Compound  Symmetry  Functional  Result
Hf3Ge5  Cmmm  ML-DFT-r2SCAN  ρλ along the worst axis 26.9 ×10⁻¹⁶ Ω m²
LaCo2Al9  P6/mmm  ML-DFT-r2SCAN  min(E_non-FM) − EFM -1 meV per magnetic atom